Machine-learning estimates, not calculations

3C-SiC, P on Si's site next to Sb on C's site
functional: ML-estimated HSE06
remark: shallow levels aren't counted
ε(+2/+1) above the valence band maximum: 1.97 eV